| Crystal | Space group | System | Functional | Result |
|---|---|---|---|---|
| ZnBi<sub>2</sub>S<sub>4</sub> | P-42m | - | ML-r2SCAN+rVV10 | vibrational zero-point energy 30.5 meV/atom |
| Fe<sub>2</sub>Si<sub>2</sub>O<sub>7</sub> | Fd-3m | neutral Si vacancy, Si-rich | ML-r²SCAN | unrelaxed defect formation energy 15.7 eV |
| La<sub>3</sub>CuGeTe<sub>7</sub> | P6<sub>3</sub> | temp. 300 K | ML-r2SCAN+rVV10 | C<sub>V</sub> per unit volume 1.29 MJ/(m³ K) |
| Na2Cr3Ti4Si3O24 | P-1 | - | ML-r2SCAN, of the electrons alone, at long wavelengths | real part of the refractive index 1.99 |